Machine-learning estimates, not calculations

With ML-r2SCAN+rVV10, we obtain for Sb(0001) [R$\bar{3}$m] on a MgH$_2$(100) [P4$_2$/mnm] substrate (remark: this method failed a lab check: work of separation) an ideal work of separation (W$_{sep}$) of 0.2 J/m².
Calculations on Cr$_2$AlC(10$\bar{1}$0) [P6$_3$/mmc] on a VN(100) [Fm$\bar{3}$m] substrate with ML-r2SCAN+rVV10 yield an ideal work of separation (W$_{sep}$) of 1.41 J/m².
Calculations on K$_2$PdCl$_4$(001) [P4/mmm] on a PbBr$_2$(100) [Pnma] substrate with ML-r2SCAN+rVV10 yield an ideal work of separation (W$_{sep}$) of 0.18 J/m².
Calculations on Cu$_2$O(110) [Pn$\bar{3}$m] on a SrZrO$_3$(110) [Pm$\bar{3}$m] substrate with ML-r2SCAN+rVV10 yield an ideal work of separation (W$_{sep}$) of 1.78 J/m².
With ML-r2SCAN+rVV10, we obtain for YPt$_2$(110) [Fd$\bar{3}$m] on a Ti$_5$Al$_2$C$_3$(0001) [R$\bar{3}$m] substrate an ideal work of separation (W$_{sep}$) of 4.3 J/m².
With ML-r2SCAN+rVV10, we obtain for the ZrC(110) (rock salt type)–Cu(111) interface (remark: this method has passed no lab check, and failed one on pairs that react) a separation work of 3.37 J/m².
Calculations on Pm-3m Cu3Au(100) on Pnma Ni2Si(001) with ML-r2SCAN+rVV10 yield an ideal work of separation (W$_{sep}$) of 3.47 J/m².
With ML-r2SCAN+rVV10, we obtain for Co$_2$MnSn(110) [Fm$\bar{3}$m] on a FeRh(110) [Pm$\bar{3}$m] substrate an ideal work of separation (W$_{sep}$) of 4.04 J/m².